According to ML-DFT (PBEsol), cubic Tc$_{8}$C (Fm-3m) has a resistivity at 300 K of 23.9 μΩ cm.
At the ML-r²SCAN+rVV10 level, melt-quenched amorphous Si$_{0.58}$Al$_{0.42}$O$_{x}$ (remark: a learned potential made the glass) shows a Young's modulus of 84 GPa.
At the ML-DFT (r2SCAN) level, melt-quenched amorphous indium gallium aluminum oxide (Ga/(In+Ga+Al) = 0.26, Al/(In+Ga+Al) = 0.05) (remark: a learned potential made the glass) shows a static dielectric constant of 14.7.
At the ML-r²SCAN with HSE06's shift level, amorphous Zn72Na28 oxide (remark: a learned potential made the glass; this method failed a lab check) shows an estimated Tauc gap of 2.28 eV.
At the ML-DFT (r2SCAN) level, rhombohedral Ga$_{4}$Rh$_{2}$CoCa (R-3m) shows a shear modulus of 47.0 GPa.
According to ML-hybrid DFT (HSE06), SrCdHf7O16 (R3) has an estimated band gap of 5.48 eV.
According to ML-r²SCAN+U, PtHgF4 (P21/c) has an electron effective mass of 0.67 m_e.
According to ML-r²SCAN with HSE06 band edges, TiRu/GaAs(110) (remark: this method failed a lab check) has an electron barrier of 0.46 eV.